Q: What does ML-DFT-r2SCAN give for the (11-23) surface of Ce3Zn9Sb10 (space group P6322)?
A: The WF is 4.3 eV.

Q: What does ML-r2SCAN on a learned potential's paths give for migration of the lanthanum vacancy in La2Pd3ZnGe4 (space group P-4m2, no. 115) (path: the easiest)?
A: The activation barrier for hopping is 3.1 eV.

Task: estimate the ML-r2SCAN+rVV10 result for OsIr2 (space group Immm, no. 71).
Answer: B0 367 GPa

Q: What does ML-DFT-r2SCAN give for amorphous SiO2/HfO2 with a dipole layer of Bi oxide (remark: a learned potential made the glass; this method failed a lab check; the HfO2 is largely crystalline)?
A: The Vth shift is -0.72 V.

Task: estimate the ML-r2SCAN+rVV10 result for a neutral Te vacancy in Ca6Ga2As2Te5 (space group R3m) (Te-rich).
Answer: defect formation energy 4.0 eV

Q: What does ML-DFT-r2SCAN give for a-Si0.75Al0.16Y0.09OxNy (N/(N+O) = 0.11) (remark: a learned potential made the glass)?
A: The estimated band gap (tail states included) is 4.0 eV.

Task: estimate the ML-HSE06 with spin-orbit coupling where it matters, averaged at 300 K, over all directions result for Li2Tl2ThS4 (space group C2/m, no. 12).
Answer: HSE06 mean hole effective mass mh* 0.8 m_e

Task: estimate the ML-r2SCAN+rVV10 result for Tm3Au3Sb4 (space group I-43d, no. 220) (at 300 K).
Answer: kL (no isotope scattering) 1.3 W/(m K)